- Au(001) in contact with Ti-terminated Ti2SC(0001) (211 MAX structure): ML-r2SCAN+rVV10 (remark: this method failed a lab check) work of separation W_sep 4.32 J/m^2
- Sn(100) in contact with BaSO4(001) (baryte structure): ML-r2SCAN+rVV10 (remark: this method failed a lab check) work of separation W_sep 0.31 J/m^2
- Ag(001) on SiC(10−10) (4H structure): ML-r2SCAN+rVV10 (remark: this method failed a lab check) work of separation W_sep 2.10 J/m^2
- Sb(0001) in contact with Zr-terminated Zr2SnC(0001) (211 MAX structure): ML-r2SCAN+rVV10 (remark: this method failed a lab check) work of separation W_sep 2.11 J/m^2
- Nb(110) on KMgF3(110) (cubic perovskite structure): ML-r2SCAN+rVV10 (remark: this method failed a lab check) work of separation W_sep 0.83 J/m^2
- Cu(111) on KBr(110) (rock salt structure): ML-r2SCAN+rVV10 (remark: this method failed a lab check) work of separation W_sep 0.47 J/m^2
- La(111) on Ga2O3(010) (β-gallia structure): ML-r2SCAN+rVV10 (remark: this method failed a lab check) work of separation W_sep 3.09 J/m^2
- In(101) on B-ended Mo2B(001) (CuAl2 structure): ML-r2SCAN+rVV10 (remark: this method failed a lab check) work of separation W_sep 1.98 J/m^2